| crystal | space group | system | functional | remark | result |
|---|---|---|---|---|---|
| ordered DySe0.25S0.75 | P6_3/mmc | - | ML-DFT (PBEsol) | - | energy of formation -2.07 eV per atom |
| LaPS | Pnma | Cl-for-S substitution | ML-HSE06 hybrid DFT | further charges may be stable | transition level above valence band (0/-1) 1.10 eV |
| YTeCl | Pnma | (210) facet | ML-r2SCAN meta-GGA | - | surface energy 0.35 J/m² |
| AlCd2In3N | R3m | Cd and In on each other's sites, charge: 0 | ML-r2SCAN meta-GGA | - | energy to exchange two nearby atoms -0.03 eV |
| Ti4NbCo5 | P4/mmm | (215) facet | ML-r2SCAN meta-GGA | - | work function 3.81 eV |
| film of crystalline Au3NbN4 on Al2O3, with 4.5 interfacial O atoms per nm² | - | - | ML-r2SCAN meta-GGA | a learned potential made the glass; this method failed a lab check | effective work function 5.22 eV |
| Li5Si3B12 | P-1 | - | ML-r2SCAN meta-GGA | - | bulk modulus 96 GPa |
| Si-Ta-Mg-O glass (cation ratio Si:Ta:Mg = 49:30:21) | - | - | an ML model of a learned potential | - | density 4.11 g/cm³ |
| amorphous Co71Bi29 oxide | - | - | ML-r2SCAN+rVV10 | a learned potential made the glass | density 7.02 g/cm³ |
| SrMg5As4 | Pmma | Sr vacancy | ML-HSE06 hybrid DFT | further charges may be stable | transition level above valence band (0/-1) 0.01 eV |
| LaPt2Al3 | C2/m | pair of Al_La and La_Al antisite defects, charge: 0 | ML-r2SCAN meta-GGA | - | energy to exchange two nearby atoms 2.68 eV |
| AlN (000-1)/MoSi2 interface | - | - | ML-r2SCAN with HSE06 band edges | this method failed a lab check | electron barrier 1.93 eV |